Predictions of a model fitted to DFT for materials that may not exist (not calculations):

[ML-r2SCAN+rVV10] Zr2N2Te (space group P-3m1), (10-12) surface: E_vac − E_F = 4.39 eV
[ML-DFT-r2SCAN] KNH2SeO3 (space group P3m1), at 300 kelvin: lattice thermal conductivity κ_pure of isotopically pure material = 1.30 W/mK
[ML-r2SCAN with HSE06 band edges] barium hexafluorogermanate (BaGeF6) (space group R-3m), O-for-F substitution (remark: further charges may be stable): acceptor level (0/-1) above E_v = 4.28 eV
[ML-r2SCAN+rVV10] rubidium sulfide (Rb2S) (space group Pnma) (remark: without LO-TO splitting): maximum zone-center phonon frequency (no LO-TO splitting) = 190 1/cm
[ML-DFT-r2SCAN] Ta3V electrode on a-SiO2 (remark: a learned potential made the glass; this method failed a lab check): effective work function = 4.01 eV
[ML-r2SCAN with HSE06 band edges] Ba2Y(CO3)2F3 (space group Pbcn), N-for-O substitution (remark: further charges may be stable): acceptor level (0/-1) above E_v = 3.18 eV
[ML-r2SCAN+U and HSE06] cobalt trifluoride (CoF3) (space group C2/c): ion-clamped dielectric constant = 2.85
[ML-DFT-r2SCAN] K3NaPb2O6 (space group P21): electron effective mass m* = 0.48 mₑ
[ML-DFT-r2SCAN] FeCoPdCu (space group F-43m): bulk modulus = 180 GPa
[ML-DFT-r2SCAN] BaSiH4 (space group Pnma): electron effective mass m* = 0.66 mₑ
[ML-r2SCAN+rVV10] ZrTaS4 (2L) (remark: this method failed a lab check): work of separation = 0.320 J m⁻²
[ML-r2SCAN+rVV10] Pd (100)/1L-PdSe2 junction: work of adhesion W_adh for rigid separation = 1.92 J m⁻²
[ML-DFT-r2SCAN] amorphous Sn39As35Ag14Zn12 oxide (remark: a learned potential made the glass): static dielectric constant = 12.8
[ML-DFT-r2SCAN] largely disordered Ca3Ir electrode on a-ZrO2 (remark: a learned potential made the glass): work of adhesion W_ad for rigid separation = 3.67 J m⁻²
[ML-DFT-r2SCAN] Sc6Cr2TeAs2S7 (space group C2/m): Drude plasma frequency = 1.63 eV
[ML-DFT-r2SCAN] CaLa2AlCuSn2 (space group F-43m): formation enthalpy = -0.60 eV/atom